We used a machine-learned model to estimate what the named method would give for every value below; these are not calculations or measurements. Some random noise has been added.

For the binding energy (energy released when two neutral defects form a neutral pair) for a single Cr atom replacing Cd and Ta substituting for Cd side by side in zinc-blende CdTe, the ML-estimated HSE06 value is about 0.37 eV.
For reference, the ML-estimated HSE06 neutral-state binding energy for a complex of one Se atom in place of a host N atom and an extra Mo atom between lattice sites at nearest-neighbour separation in bulk hexagonal BN is 0.56 eV.
The ML-estimated HSE06 value of the total complex binding energy (summed formation energies of the neutral constituents minus that of the neutral cluster) for the vacancy-dopant cluster B3BeV in Si is 3.00 eV.
System: the Cr_i defect at the boundary between Si(110) and a film of CaGe (remark: an idealized interface); functional: ML-estimated r2SCAN; bulk-to-interface segregation energy: -0.7 eV.
Checked the ML-estimated HSE06 pairing energy (isolated neutral defects minus neutral pair, positive if bound) for the first-neighbour pair formed by N at a site normally held by O and interstitial Ni in ZrSiO4 (I41/amd) and got 4.6 eV.
The ML-estimated r2SCAN prediction for the relaxed interfacial work of separation of HfO2(110) (polar orthorhombic hafnia structure) coated with Cd(0001), with C at 10.3 atoms per nm² at the boundary (remark: not checked against measurements) is about 0.6 J/m2.
For a system consisting of the first-neighbour pair formed by a single Te atom replacing O and substitutional Ba on the Zn site in crystalline InGaZnO4, with Ga and Zn ordered in rows, the ML-estimated HSE06 complex binding energy (sum of the two neutral formation energies minus that of the neutral pair) is -0.4 eV.
The film-substrate work of separation (including relaxation, with the impurity remaining on the surface where it is more stable) for the Ag(111)/IrO2(100) (rutile structure) junction incorporating 4.2 atoms of C per square nanometre (remark: not checked against measurements), according to ML-estimated r2SCAN, is 0.4 J/m².
ML-estimated HSE06 | the nearest-neighbour pair of one Hf atom in an interstitial position and an interstitial Fe atom in Ge (Fd-3m) | defect-pair binding energy (all species neutral, positive for attraction) | 1.8 eV
Applied to the Hf interstitial adjacent to a single B atom replacing Ge in SiGe, ordered as zinc blende (the real alloy is random) (remark: all defects neutral), ML-estimated HSE06 gives the binding energy as about 1.49 eV.
Applied to the In4V complex in Ge, ML-estimated HSE06 gives the overall cluster binding energy (all species neutral, positive when more stable than the fully separated parts) as 4.4 eV.
Modelling Al at an interstitial site sitting between the BeAu film and the Si(001) surface (remark: an idealized interface) with ML-estimated r2SCAN, one finds that the interface segregation energy is -2.5 eV.
